According to ML-r2SCAN with HSE06 band edges, TiRu on β-Ga2O3(010) (remark: this method failed a lab check) has an electron barrier height of 0.11 eV.

At the ML-r²SCAN level, the (0001) surface of Tc2C [P63/mmc] shows a WF of 4.97 eV.

According to ML-r²SCAN, Mg6NGa2 [P-62m] has a bulk modulus K of 60 GPa.

According to ML-r²SCAN, the magnesium platinum oxide MgPtO2 [C2/m] has a ΔEf of -1.68 eV per atom.